Machine-learning estimates, not calculations

[ML-r²SCAN+rVV10] Fd-3m YPt2(100) on Fm-3m ZrB12(100): work of separation = 3.89 J/m²